Calculated results with some random noise added

approximate HSE06 gives the C_O-Ga_In complex in bixbyite In2O3 (remark: the host may rearrange around C_O(+4)) a binding energy (positive if they attract) (C_O(+4) + Ga_In(0) → C_O–Ga_In(+4)) of 1.06 eV.
approximate HSE06 predicts that N on O's site next to N on O's site in monoclinic HfO2 (space group P21/c) has a transition level above valence band (+1/-2) of 2.39 eV.
approximate HSE06 predicts that a selenium atom occupying a silicon site beside gallium on the silicon site in Si-I has a thermodynamic +1/0 level above the valence band of 0.93 eV.
approximate HSE06 predicts that C on O's site next to Mg on Ga's site in beta-Ga2O3 (space group C2/m) has a binding energy, neutral complex from neutral partners of 2.13 eV.
approximate HSE06 predicts that N on C's site next to Si on C's site in 4H-SiC (space group P63mc) (remark: at or just beyond a band edge in HSE06) has a thermodynamic charge transition level (+2/+1) from the valence band of -0.16 eV.
approximate HSE06 gives Al vacancy in corundum (Al2O3) (remark: v_Al(+2) can rearrange into a lower defect; the host may rearrange around v_Al(+2); the host may rearrange around v_Al(+1); v_Al can rearrange into a lower defect) a transition level above valence band (+2/+1) of 0.38 eV.
approximate HSE06 predicts that a vacancy of O next to a vacancy of O in monoclinic ZrO2 has a neutral complex dissociation energy of 0.19 eV.
approximate HSE06 gives Mn at a site normally held by Ga directly beside Al occupying one Ga site in wurtzite GaN a thermodynamic charge transition level (+1/0) from the valence band of 0.66 eV.
approximate HSE06 gives the Hf_Y substitutional defect and a single O vacancy on neighbouring sites in bixbyite Y2O3 (remark: at or just beyond a band edge in HSE06) a -2/-3 level relative to the VBM of 6.26 eV.